Estimates, from a fitted model

Columns: ML-estimated compression modulus [GPa]; ML-estimated isotropic shear modulus [gigapascals]; ML-estimated Debye temperature Θ_D [K]; ML-estimated average volume per atom [Å³]; ML-estimated melting point [kelvins]
EuIr2 | 174 67 216 18.29 2100
Zn0.12Fe0.88Cr2O4 | 191 68 546 10.49 2200
OsF2 | 105 35 258 12.52 1200
LaTlF6 | 72 28 265 13.62 1000
P6/mmm EuFe2Ge9 | 92 53 330 17.61 1100
SBi3F10 | 38.1 18 210 15.05 740
Sm3TeO7 | 146 74 424 13.89 2200
YOs4As12 | 146 80 359 18.03 1700